Estimates for ideal, clean interfaces

Q: What does ML-r2SCAN+rVV10 give for Fm-3m CoO(100) on C2/m BaBiO3(111)?
A: The work of separation is 1.19 J/m².

Q: What does ML-r2SCAN+rVV10 give for a film of TaGe2(10-11) on Fe2O3(01-12) (remark: this method failed a lab check: work of separation)?
A: The work of separation is 1.64 J/m².

Task: estimate the ML-r2SCAN+rVV10 result for Fm-3m Cs2ZrCl6(110) on R-3m Bi2Se3(0001).
Answer: work of separation 0.15 J/m²

Q: What does ML-r2SCAN+rVV10 give for Im-3m W(111) on Ibam SiS2(010) (remark: this method failed a lab check: work of separation)?
A: The work of separation is 2.1 J/m².

Task: estimate the ML-r2SCAN+rVV10 result for a film of YNi2(110) on Nb3Se4(10-10).
Answer: work of separation 2.22 J/m²

Task: estimate the ML-r2SCAN+rVV10 result for a film of YAg(100) on Bi2Se3(0001) (remark: this method failed a lab check: work of separation).
Answer: work of separation 3.28 J/m²

Task: estimate the ML-r2SCAN+rVV10 result for a film of Ti5Te4(100) on MnIr(112).
Answer: work of separation 1.98 J/m²

Task: estimate the ML-r2SCAN+rVV10 result for P63/mcm Sc5Ge3(0001) on F-43m GaP(111)A (remark: this method failed a lab check: work of separation).
Answer: work of separation 2.5 J/m²

Task: estimate the ML-r2SCAN+rVV10 result for a film of Ta6S(100) on trigonal SiO2(10-10) (remark: this method failed a lab check: work of separation).
Answer: work of separation 3.03 J/m²

Q: What does ML-r2SCAN+rVV10 give for a film of Pd2Si(0001) on MoP(10-11)?
A: The work of separation is 3.08 J/m².

Task: estimate the ML-r2SCAN+rVV10 result for a film of Li2ZrF6(10-11) on CdAs2O6(10-11).
Answer: work of separation 0.98 J/m²

Task: estimate the ML-r2SCAN+rVV10 result for a film of Ir2P(100) on tetragonal YSi2(101).
Answer: work of separation 5.21 J/m²